A fitted model's guesses for possibly hypothetical materials:

Calculations on CaHfN2 (P63/mmc, No. 194) (at 300 K) with ML-r²SCAN yield a phonon thermal conductivity of 15.0 W m⁻¹ K⁻¹. With ML-r²SCAN, we obtain for Cd2OSe (I-42d, No. 122) (at 300 K) a phonon thermal conductivity of 3.22 W m⁻¹ K⁻¹. With ML-r2SCAN+U, we obtain for Ti14VZn7O30 (P312) (at 300 K) a phonon thermal conductivity of 8.2 W m⁻¹ K⁻¹. With ML-r2SCAN+U, we obtain for PbNiO3 (R3c) (at 300 K) a phonon thermal conductivity of 10.4 W m⁻¹ K⁻¹. Calculations on Ba2SrCuGa2F14 (P-1) (at 300 K) with ML-r²SCAN yield a phonon thermal conductivity of 1.21 W m⁻¹ K⁻¹. With ML-r²SCAN, we obtain for Al5As3S3 (Pmm2) (at 300 K) a phonon thermal conductivity of 22.0 W m⁻¹ K⁻¹. With ML-r2SCAN+rVV10, we obtain for AlInMgSe3Te (Cmm2, No. 35) (at 300 K) a phonon thermal conductivity of 4.9 W m⁻¹ K⁻¹. With ML-r²SCAN, we obtain for Nd5As2P3O20 (P-1) (at 300 K) a phonon thermal conductivity of 1.46 W m⁻¹ K⁻¹. With ML-r2SCAN+rVV10, we obtain for S7Sb4Zn (P-1, No. 2) (at 300 K) a phonon thermal conductivity of 1.07 W m⁻¹ K⁻¹. Calculations on AlCa3FSe4 (Pnma, No. 62) (at 300 K) with ML-r2SCAN+rVV10 yield a phonon thermal conductivity of 1.09 W m⁻¹ K⁻¹. Calculations on BN3 (P-6m2, No. 187) (at 300 K) with ML-r²SCAN yield a phonon thermal conductivity of 35.1 W m⁻¹ K⁻¹. With ML-r²SCAN, we obtain for As2La2NaO (C2/m, No. 12) (at 300 K) a phonon thermal conductivity of 2.53 W m⁻¹ K⁻¹. With ML-r²SCAN, we obtain for B2O4Sr (P21/c, No. 14) (at 300 K) a phonon thermal conductivity of 7.0 W m⁻¹ K⁻¹. With ML-r2SCAN+rVV10, we obtain for Ag2MgTe2 (P-3m1, No. 164) (at 300 K) a phonon thermal conductivity of 0.73 W m⁻¹ K⁻¹. With ML-r2SCAN+rVV10, we obtain for LaSbSeZn (R-3m, No. 166) (at 300 K) a phonon thermal conductivity of 2.26 W m⁻¹ K⁻¹. Calculations on Co13F26K2O2 (P42/mmc, No. 131) (at 300 K) with ML-r2SCAN+U yield a phonon thermal conductivity of 2.76 W m⁻¹ K⁻¹.